Machine-learning estimates, not calculations

ML-r2SCAN+rVV10 predicts that Pmmn TaNi3(001) on Fm-3m Co2MnAl(100) has a work of separation (WoS) of 4.5 J m⁻².
ML-r2SCAN+rVV10 predicts that Fm-3m NdSb(100) on C2/c GdNbO4(110) (remark: this method failed a lab check: work of separation) has a work of separation (WoS) of 1.05 J m⁻².